Estimated by a model fitted to DFT

We ran surrogate HSE06 on substitutional P on the Ge site immediately neighbouring interstitial Fe in germanium (remark: shallow levels aren't counted) and found that its +2/+1 level relative to the VBM is 0.14 eV.